# Machine-learning estimates for known or invented materials (not simulated directly)

formula	space group	case	functional	remark	result
Ba1 Ge1 In2 Nb1 Zn12	Cmcm	-	ML-r2SCAN	-	B 75 GPa
Ag1 Cd2 In1 Se4	Pmn2_1	300 K	ML-r2SCAN	-	50% quantile of the κ_L-weighted phonon frequency distribution 19.6 1/cm
Cd9 O28 S1 Se1 Ti7	P2	-	ML-r²SCAN+rVV10	-	estimated smallest direct band-gap energy E_g,dir 2.36 eV
Ga5 O12 Sc3	Ia-3d	N-on-O substitution	ML-HSE06	further charges may be stable	E_CBM - E(+/0) 3.56 eV
chalcopyrite BeGeN2	-	300 K	ML-r2SCAN	-	polycrystalline lattice thermal conductivity (100 nm grain size) 28.8 W/(m K)
Ir1 Sr5	Pnma	neutral vacancy on the Ir sublattice, Ir-rich limit	ML-r2SCAN	-	unrelaxed formation energy E_f 1.22 eV
N8 Si5 Zn2	Cc	-	ML-r2SCAN	-	highest thickness coupling coefficient k_t² 0.19 %
Cu2 Sc4 Y1 Zn1	P2/m	-	ML-r2SCAN	-	reflectivity at 450 nm 41.9 %
La4 N5 Sc1	I4	-	ML-r2SCAN	-	maximum polar-mode LO frequency ω_LO 542 1/cm
Cd3 Li2 Si1 Te6	P1	-	ML-r²SCAN + spin-orbit coupling	-	SOC-induced valence-band spin splitting 5.59 meV
Ca3 O1 Se2	Pbam	-	ML-r²SCAN+rVV10	-	density-of-states mass m_d* for holes 1.33 m_e
Cd1 O6 Ti2 Y1	Pc	-	ML-r²SCAN+U shifted to the HSE06 gap	-	optical birefringence (λ → ∞) 0.254